Properties predicted by machine learning (not simulated directly)

ML-r2SCAN+rVV10 with HSE06 band edges run on Ni (111)/BeO (10−10) (wurtzite structure) interface finished: E_c − E_F at the interface = 5.39 eV
ML-r2SCAN with HSE06 band edges run on Dy2MgS4 (space group Pnma), Li on Mg's site (remark: further charges may be stable; 4f levels left out) finished: charge-state transition level (-/0) referenced to the VBM = 0.53 eV